Estimates for ideal, clean interfaces

When a film of Re(0001) on TiB(101) (FeB type) is calculated with ML-predicted r²SCAN+rVV10 (remark: this method has passed no lab check, and failed one on pairs that react), the work of separation is 4.5 J/m2.
We ran ML-predicted r²SCAN+rVV10 on cubic Li(100) grown on orthorhombic LaBO3(101) (remark: this method failed a lab check: work of separation) and found that its work of separation is 1 J/m2.
When orthorhombic BiGaO3(010) grown on GaSe(0001) (P-6m2) is calculated with ML-predicted r²SCAN+rVV10, the work of separation is 0.2 J/m2.
When cubic TaN(100) grown on tetragonal RuIn3(001) is calculated with ML-predicted r²SCAN+rVV10 (remark: this method failed a lab check: work of separation), the work of separation is 1.8 J/m2.
When hexagonal Ti2GaN(0001) grown on monoclinic As2Te3(100) is calculated with ML-predicted r²SCAN+rVV10 (remark: this method failed a lab check: work of separation), the work of separation is 3.2 J/m2.
When tetragonal Cr5B3(101) grown on cubic ZrRh3(110) is calculated with ML-predicted r²SCAN+rVV10, the work of separation is 5.4 J/m2.
We ran ML-predicted r²SCAN+rVV10 on cubic TiN(100) grown on cubic CdTe(110) (remark: this method failed a lab check: work of separation) and found that its work of separation is 0.4 J/m2.
We ran ML-predicted r²SCAN+rVV10 on Ni(111) on RuB2(210) (ruthenium diboride structure) (remark: this method has passed no lab check, and failed one on pairs that react) and found that its work of separation is 4 J/m2.
We ran ML-predicted r²SCAN+rVV10 on hexagonal Zr(10-10) grown on rhombohedral AgScO2(01-12) (remark: this method failed a lab check: work of separation) and found that its work of separation is 3.1 J/m2.
When P3121 Se(10-10) on Pm-3m K3AuO(110) is calculated with ML-predicted r²SCAN+rVV10, the work of separation is 0.5 J/m2.
We ran ML-predicted r²SCAN+rVV10 on orthorhombic ZrO2(110) grown on orthorhombic ScAlO3(001) and found that its work of separation is 2.3 J/m2.
When trigonal IrGe4(10-11) grown on cubic ZnSe(110) is calculated with ML-predicted r²SCAN+rVV10 (remark: this method failed a lab check: work of separation), the work of separation is 0.5 J/m2.